Estimated by a model fitted to DFT

TiGa3(112) [I4/mmm]/HfSi(210) [Pnma] interface; ML-predicted r2SCAN+rVV10; W_sep: 2.76 J m-2
Bi2TeO6(010) [Cmce]/InS(100) [Pnnm] interface; ML-predicted r2SCAN+rVV10; W_sep: 0.52 J m-2
Pm-3m SrTiO3(110) on P-4m2 InGaP2(112) [zincblende (110)]; ML-predicted r2SCAN+rVV10; W_sep: 1.22 J m-2
Nb3Sn(110) [Pm-3n]/Ti3AlC2(0001) [P63/mmc] interface; ML-predicted r2SCAN+rVV10; W_sep: 4 J m-2
BaPd(010) [Cmcm]/TaSi2(10-10) [P6422] interface; ML-predicted r2SCAN+rVV10; W_sep: 1.88 J m-2
P63/mmc Mg(10-11) on P-3m1 ThCu2P2(10-11); ML-predicted r2SCAN+rVV10 (remark: this method failed a lab check: work of separation); W_sep: 0.99 J m-2
P63/mmc Tc(0001) on I41/amd TbAsO4(100); ML-predicted r2SCAN+rVV10 (remark: this method failed a lab check: work of separation); W_sep: 1.18 J m-2
Fm-3m Ir(100) on P63/mcm Nb5N6(10-10); ML-predicted r2SCAN+rVV10; W_sep: 5.04 J m-2
IrO2(100) [P42/mnm]/CaSnO3(100) [Pnma] interface; ML-predicted r2SCAN+rVV10 (remark: this method failed a lab check: work of separation); W_sep: 2.73 J m-2
FePt(101) [P4/mmm]/CaF2(110) [Fm-3m] interface; ML-predicted r2SCAN+rVV10 (remark: this method failed a lab check: work of separation); W_sep: 0.64 J m-2
Na(110)/AlN(11−20) (wurtzite type) stack; ML-predicted r2SCAN+rVV10 (remark: this method failed its lab check); W_sep: 0.82 J m-2
PdSi(111) [Pnma]/GaSe(0001) [P63/mmc] interface; ML-predicted r2SCAN+rVV10 (remark: this method failed a lab check: work of separation); W_sep: 0.63 J m-2
HfS2(0001) [P-3m1]/CaSnO3(0001) [R-3] interface; ML-predicted r2SCAN+rVV10; W_sep: 0.4 J m-2
NbRu(101) [P4/mmm]/Rb3AuO(110) [Pm-3m] interface; ML-predicted r2SCAN+rVV10 (remark: this method failed a lab check: work of separation); W_sep: 1.75 J m-2
Ir3Ge7(100) [Im-3m]/TaN(100) [Fm-3m] interface; ML-predicted r2SCAN+rVV10; W_sep: 2.18 J m-2
TaRu(111) [P4/mmm]/NbRu(111) [P4/mmm] interface; ML-predicted r2SCAN+rVV10; W_sep: 6.15 J m-2
Ru(10-10) [P63/mmc]/HfS2(0001) [P-3m1] interface; ML-predicted r2SCAN+rVV10 (remark: this method failed a lab check: work of separation); W_sep: 1.6 J m-2
Mo(110) [Im-3m]/FeAl6(100) [Cmcm] interface; ML-predicted r2SCAN+rVV10; W_sep: 4.09 J m-2
Co(111) [Fm-3m]/CuAl2(110) [I4/mcm] interface; ML-predicted r2SCAN+rVV10; W_sep: 3.71 J m-2
Au(110) [Fm-3m]/TiAlN2(001) [P4/mmm] [rock salt (100)] interface; ML-predicted r2SCAN+rVV10; W_sep: 2.12 J m-2
Fm-3m SrO(100) on Cmcm InBr(010); ML-predicted r2SCAN+rVV10; W_sep: 0.41 J m-2
Cu3VS4(100) [P-43m]/Ba4Sb2O(001) [I4/mmm] interface; ML-predicted r2SCAN+rVV10; W_sep: 1.28 J m-2
SrMg2Sb2(0001) [P-3m1]/Na2S(111) [Fm-3m] interface; ML-predicted r2SCAN+rVV10; W_sep: 1.04 J m-2
Ag2BaSnS4(001) [I222]/La2SiO5(100) [P21/c] interface; ML-predicted r2SCAN+rVV10; W_sep: 0.7 J m-2
FeRh(100) [Pm-3m]/La2O3(01-11) [P-3m1] interface; ML-predicted r2SCAN+rVV10 (remark: this method failed a lab check: work of separation); W_sep: 1.83 J m-2
Pnma BaI2(101) on P42/mnm TiO2(101); ML-predicted r2SCAN+rVV10; W_sep: 0.45 J m-2
PdCoO2(01-12) [R-3m]/Tc(0001) [P63/mmc] interface; ML-predicted r2SCAN+rVV10; W_sep: 3.22 J m-2
Cr5B3(112) [I4/mcm]/BaAgP(0001) [P63/mmc] interface; ML-predicted r2SCAN+rVV10 (remark: this method failed a lab check: work of separation); W_sep: 1.51 J m-2
PdGe(111) [Pnma]/Mg(10-10) [P63/mmc] interface; ML-predicted r2SCAN+rVV10; W_sep: 2.25 J m-2
ZnF2(101) [P42/mnm]/Cu2HgSiTe4(110) [I-42m] interface; ML-predicted r2SCAN+rVV10; W_sep: 0.39 J m-2
R-3m B(10-11) on P63/mmc MoS2(0001); ML-predicted r2SCAN+rVV10; W_sep: 1.2 J m-2
AuSn4(010) [Ccce]/MgAg(100) [Pm-3m] interface; ML-predicted r2SCAN+rVV10; W_sep: 1.46 J m-2